Machine-learning estimates, not calculations

| formula | theory | remark | result |
|---|---|---|---|
| Cm ScAl3N4(010) [wurtzite (11-20)] on Pbcm CaNb2O4(010) | ML-estimated r2SCAN+rVV10 | - | work of interfacial separation 1.46 J m-2 |
| film of Zr(0001) on NiSi2(111) | ML-estimated r2SCAN+rVV10 | this method has passed no lab check, and failed one on pairs that react | work of separation (WoS) 3.66 J m-2 |
| tetragonal ZnGeP2(100) covered by scheelite-type CaZnF4(001) | ML-estimated r2SCAN+rVV10 | - | work of interfacial separation 0.87 J m-2 |
| rhombohedral Sb(0001) covered by orthorhombic Co2Si(001) | ML-estimated r2SCAN+rVV10 | - | work of interfacial separation 1.79 J m-2 |